Rough figures, taken from calculations and perturbed at random

approximate HSE06 hybrid DFT gives Be(In) in c-indium(III) oxide an E_c − ε(0/−) of 1.36 eV.
approximate HSE06 hybrid DFT predicts that In on Si's site next to interstitial Ni in diamond cubic Si (Fd-3m) has a donor ionization energy (+/0) of 0.84 eV.